Estimates for ideal, clean interfaces

Pt (110) grown on BiOBr (001)
functional: surrogate r²SCAN+rVV10
remark: this method failed a lab check: work of separation
work per unit area to separate the interface into two free surfaces: 0.7 J m⁻²